monoclinic ZnBe₂Si₃N₆ (space group C2) / ML-r2SCAN / bulk modulus: 230 GPa
tetragonal LiLa₂AlGa₃AgTe₈ (space group P4̄) / ML-r2SCAN+rVV10 / bulk modulus: 41 GPa
orthorhombic intermetallic MgMnCu₆Au₄ (space group Fddd) / ML-r2SCAN / bulk modulus: 137 GPa
monoclinic Ba₅MgSb₂F₂₀ (space group Cc) / ML-r2SCAN+U / bulk modulus: 49 GPa